# Properties predicted by machine learning for known or invented materials

Calculations on a-Fe68Zr15B17 with ML-r²SCAN (remark: a learned potential made the glass) yield an average bond length of 2.59 Å. With ML-r2SCAN+rVV10, we obtain for melt-quenched amorphous Cu8Se92 (remark: a learned potential made the glass) an average bond length of 2.38 Å. Calculations on melt-quenched amorphous Zr68Ir8N24 with ML-r²SCAN (remark: a learned potential made the glass) yield an average bond length of 2.95 Å. Calculations on melt-quenched amorphous Ge16Sb18Te49Se17 with ML-r2SCAN+rVV10 (remark: a learned potential made the glass) yield an average bond length of 2.71 Å. With ML-r2SCAN+rVV10, we obtain for melt-quenched amorphous La0.57P0.43O0.886N0.696 (remark: a learned potential made the glass) an average bond length of 2.27 Å. With ML-r2SCAN+rVV10, we obtain for amorphous Ge43P9Ba32In16 (remark: a learned potential made the glass) an average bond length of 3.01 Å. Calculations on melt-quenched amorphous Al0.84Ba0.16O0.568N0.568 with ML-r2SCAN+rVV10 (remark: a learned potential made the glass) yield an average bond length of 2.11 Å. Calculations on melt-quenched amorphous 39ZrO2·31GeO2·30HfO2 with ML-r2SCAN+rVV10 (remark: a learned potential made the glass) yield an average bond length of 2.04 Å.